Surrogate-model predictions

According to estimated HSE06, a nearest-neighbor pair of substitutional nitrogen on the oxygen sublattice and a N_O substitution in monoclinic HfO2 in P21/c has a charge-neutral pair binding energy of 1.63 eV.